Estimates, from a fitted model

compound | ML-estimated band gap [electronvolts]
Ca2Mn7HO14, 1.7
Cs2LaGa2SbSe7, 2.1
Cd0.04Al0.96Te0.03As0.97, 2.2
TlFe3S5, 0.75
RbSe2Au, 1.4
BeGeP2, 1.8
Ba2Ag2IrSe5, 1.0
Bi3O11Se2V, 2.8